# Output of a DFT surrogate for possibly hypothetical materials (not first-principles results)

Q: What does ML-r2SCAN give for MgHf<sub>2</sub>Ni<sub>2</sub>Ir<sub>2</sub>Al [P-4m2, no. 115]?
A: The shear modulus is 56 GPa.

Q: What does ML-r2SCAN give for Ba₂SrZrH₂O₄ [P2₁/c, #14]?
A: The shear modulus is 42 GPa.

Task: estimate the ML-r2SCAN+D4 result for La<sub>3</sub>Se<sub>2</sub>S [P-3m1, no. 164].
Answer: shear modulus 35 GPa

Task: estimate the ML-r2SCAN+rVV10 result for BaMg<sub>2</sub>ZnIn [Cm, no. 8].
Answer: shear modulus 20 GPa

Q: What does ML-r2SCAN give for Zn3AgMoAu3 [P4/mmm]?
A: The shear modulus is 36 GPa.

Task: estimate the ML-r2SCAN+rVV10 result for CsNaAg<sub>2</sub>Cl<sub>4</sub> [P6<sub>3</sub>/mmc, no. 194].
Answer: shear modulus 9 GPa

Task: estimate the ML-r2SCAN result for SmLuO2(O2) [Cm].
Answer: shear modulus 66 GPa

Q: What does ML-r2SCAN give for Sr<sub>5</sub>AlNi<sub>4</sub> [P4/mmm, no. 123]?
A: The shear modulus is 18 GPa.